Formula, Functional, Remark, Interfacial work of separation [J/m²]
film of pentaniobium trisilicide (101) on LaRu2(111), ML-r2SCAN+rVV10, this method failed a lab check, 3.58
film of barium oxide (100) on lithium zinc phosphide (110), ML-r2SCAN+rVV10, this method failed a lab check, 0.79
Fm-3m BaF2(111) on P63/mmc Ti2GaC(0001), ML-r2SCAN+rVV10, this method failed a lab check, 1.56
"film of LaCu2(10-11) on aluminum antimonide (100), coincidence cell 2", ML-r2SCAN+rVV10, this method failed a lab check, 1.98
"film of ScPt3(100) on MgTi3O7(001) [P21/m], coincidence cell 2", ML-r2SCAN+rVV10, this method failed a lab check, 1.74
film of calcium pyrotantalate (110) on trigonal lanthanum oxide (0001), ML-r2SCAN+rVV10, this method failed a lab check, 1.14
Pm-3m TmTl(100) on P21/c HfO2(11-1), ML-r2SCAN+rVV10, this method failed a lab check, 2.22
film of magnesium indium sulfide (100) on SrZnF4(112), ML-r2SCAN+rVV10, this method failed a lab check, 1.15
film of titanium trialuminide (001) on iridium(100), ML-r2SCAN+rVV10, this method failed a lab check, 6.65
film of lithium iodide (100) on silicon(110), ML-r2SCAN+rVV10, this method failed a lab check, 0.46
"film of osmium(10-11) on lead telluride (110), coincidence cell 3", ML-r2SCAN+rVV10, this method failed a lab check, 2.27
film of Zr5Ge3(0001) on tungsten diselenide (0001), ML-r2SCAN+rVV10, this method failed a lab check, 1.33
film of scandium trialuminide (111) on Cu2HgSiS4(010), ML-r2SCAN+rVV10, this method failed a lab check, 1.00
film of platinum(110) on Te3SeO8(001), ML-r2SCAN+rVV10, this method failed a lab check, 0.90
film of tantalum(110) on CaCd2Sb2(10-11), ML-r2SCAN+rVV10, this method failed a lab check, 2.01
film of aluminum(100) on calcium scandate (001), ML-r2SCAN+rVV10, this method failed a lab check, 1.20
film of potassium chloride (110) on molybdenum diphosphide (010), ML-r2SCAN+rVV10, this method failed a lab check, 0.32
film of titanium dioxide (110) [P42/mnm] on arsenic triselenide (010), ML-r2SCAN+rVV10, this method failed a lab check, 0.30
film of Nb3Pt(100) on Rb2HgO2(110), ML-r2SCAN+rVV10, this method failed a lab check, 2.69
P-62m TaN(11-20) on I4/mmm Ca4Bi2O(001), ML-r2SCAN+rVV10, this method failed a lab check, 1.07
"Fm-3m NiO(100) on F-43m CuI(100), fit 2", ML-r2SCAN+rVV10, this method failed a lab check, 0.64
R-3m PtCoO2(0001) on Fd-3m Si(110), ML-r2SCAN+rVV10, this method failed a lab check, 5.74
I-43d Y2C3(110) on Pnma Ca2Ge(001), ML-r2SCAN+rVV10, this method failed a lab check, 1.55
P4/nmm SnO(001) on P-4m2 InGaP2(001) [zincblende (100)], ML-r2SCAN+rVV10, this method failed a lab check, 0.51
film of thorium oxytelluride (001) on zirconium disulfide (0001), ML-r2SCAN+rVV10, this method failed a lab check, 0.26
film of monoclinic molybdenum ditelluride (001) on barium hexafluorotitanate (11-20), ML-r2SCAN+rVV10, this method failed a lab check, 0.22
film of yttrium oxide (110) on strontium chloride (110), ML-r2SCAN+rVV10, this method failed a lab check, 1.12
film of zirconium disilicide (010) on Sb2Te2Se(0001), ML-r2SCAN+rVV10, this method failed a lab check, 1.31
film of silver(100) on lanthanum stannate (100), ML-r2SCAN+rVV10, this method failed a lab check, 1.01
film of AlInN2(100) [wurtzite (11-20)] on silver gallium sulfide (101), ML-r2SCAN+rVV10, this method failed a lab check, 1.28
film of iridium oxide (110) on tungsten carbide (11-20), ML-r2SCAN+rVV10, this method failed a lab check, 3.98
film of tin(101) on nickel diantimonide (101), ML-r2SCAN+rVV10, this method failed a lab check, 1.18